A fitted model's guesses for real and hypothetical materials

Within ML-r²SCAN, monoclinic Hf<sub>15</sub>VSi<sub>16</sub> [Cm] is found to have a G-modulus of 100 GPa.